Estimates, from a fitted model

ML-estimated dielectric constant ε_∞
HgRh2S4 | 11.4
CsFe(WO4)2 | 3.53
MnDy2Te4 | 8.5
Cs2Rb3MnGa3S8 | 3.85
Ca2Yb12Mg2O22 | 3.77
Al0.24Ga0.76N | 4.82
Cs2NaAlP2 | 5.7
Mg0.2Ti4Cd0.8Cu3O12 | 6.5
Cs3PdCl7 | 3.03
RbBaF3 | 2.03
Al0.9Ga0.1N | 4.23
chlorine monofluoride | 2.95
Cu0.56Al0.9O2.44 | 4.68
HfCoO3 | 4.34
Cd0.1Zn0.9S | 5.1
Rb2Zr2O5 | 3.42
BiF6Sc | 2.65
CBr2 | 3.61
Si3As4 | 11.8
Al0.12Ga0.38In0.5P0.2N0.8 (F-43m, cubic) | 6.6
Ta3NO6 | 5.2
Na0.85K0.15NbGeO5 (Pnma) | 3.66
CuMnO6Y2 | 5.7
B0.94In0.06N | 3.92